BaCeO3(101)/InSe(0001) (P-6m2) interface / ML-r²SCAN+rVV10 with HSE06 band edges / valence offset (film less substrate) -0.11 eV
Rb2HgO2(001)/Ge(100) interface / ML-r²SCAN+rVV10 with HSE06 band edges / valence offset (film less substrate) -1.19 eV
P63mc CdBr2(0001) [4H polytype] on Cc Cu2GeS3(010) / ML-r²SCAN+rVV10 with HSE06 band edges / valence offset (film less substrate) -2.10 eV
Cs2P3(111)/GaSb(100) interface / ML-r²SCAN+rVV10 with HSE06 band edges / valence offset (film less substrate) -0.39 eV
La2SiO5(100)/BiInO3(110) interface / ML-r²SCAN+rVV10 with HSE06 band edges / valence offset (film less substrate) -0.77 eV
I-42d ZnSiAs2(110) on Fm-3m SrSe(100) / ML-r²SCAN+rVV10 with HSE06 band edges / valence offset (film less substrate) 0.69 eV
CaMg2Sb2(0001)/Al6Ge5(10-11) interface, coincidence cell 2 / ML-r²SCAN+rVV10 with HSE06 band edges / valence offset (film less substrate) -0.18 eV
ZnSiAs2(100)/Co3O4(100) interface / ML-r²SCAN+rVV10 with HSE06 band edges / valence offset (film less substrate) 1.58 eV